Machine-learning estimates for known or invented materials (not calculations)

Calculations on a MnIr(110) (P4/mmm)/Mo2N(100) (I41/amd) stack with ML-r2SCAN+rVV10 (remark: this method failed a lab check) yield a work of separation of 4.1 J m-2. Calculations on an In4Se3(010) (Pnnm)/InN(10-10) (P63mc) stack with ML-r2SCAN+rVV10 (remark: this method failed a lab check) yield a work of separation of 1.0 J m-2. Calculations on an IrO2(101) (P42/mnm)/TmIn3(100) (Pm-3m) stack with ML-r2SCAN+rVV10 (remark: this method failed a lab check) yield a work of separation of 3.7 J m-2. With ML-r2SCAN+rVV10, we obtain for a CoSn2(100) (I4/mcm)/Ga2AsP(100) (P-4m2) [zincblende (110)] stack (remark: this method failed a lab check) a work of separation of 0.9 J m-2. With ML-r2SCAN+rVV10, we obtain for an InP(100) (F-43m)/CuGaS2(101) (I-42d) stack (remark: this method failed a lab check) a work of separation of 1.1 J m-2. Calculations on P4/nmm BaZrN2(001) on P-4m2 InGaSb2(001) [zincblende (100)] with ML-r2SCAN+rVV10 (remark: this method failed a lab check) yield a work of separation of 1.0 J m-2. Calculations on an ErMg(100) (Pm-3m)/Ca2Sn(100) (Pnma) stack with ML-r2SCAN+rVV10 (remark: this method failed a lab check) yield a work of separation of 1.3 J m-2. Calculations on Pm-3m TaIr3(110) on P42/mnm IrO2(100) with ML-r2SCAN+rVV10 (remark: this method failed a lab check) yield a work of separation of 3.9 J m-2. With ML-r2SCAN+rVV10, we obtain for Im-3m V(100) on R-3m Bi2Te3(0001) (remark: this method failed a lab check) a work of separation of 2.4 J m-2. With ML-r2SCAN+rVV10, we obtain for R-3m CdCl2(0001) on P63mc MoN(10-10), fit 2 (remark: this method failed a lab check) a work of separation of 0.4 J m-2. With ML-r2SCAN+rVV10, we obtain for Pm-3m SrZrO3(110) on Pnma Ca2GeO4(100) (remark: this method failed a lab check) a work of separation of 1.2 J m-2. With ML-r2SCAN+rVV10, we obtain for a PbTiO3(100) (P4mm)/CuGaSe2(110) (I-42d) stack (remark: this method failed a lab check) a work of separation of 0.7 J m-2. With ML-r2SCAN+rVV10, we obtain for a ZrB2(0001) (P6/mmm)/SrGeO3(100) (C2/c) stack, fit 3 (remark: this method failed a lab check) a work of separation of 2.2 J m-2. Calculations on a BaTiO3(010) (Amm2)/Ba2In2O5(100) (Ima2) stack with ML-r2SCAN+rVV10 (remark: this method failed a lab check) yield a work of separation of 1.7 J m-2. Calculations on Fm-3m ZrN(100) on F-43m CuBr(110) with ML-r2SCAN+rVV10 (remark: this method failed a lab check) yield a work of separation of 1.1 J m-2. Calculations on P-3m1 SrMg2As2(0001) on Fm-3m Al(100) with ML-r2SCAN+rVV10 (remark: this method failed a lab check) yield a work of separation of 1.0 J m-2.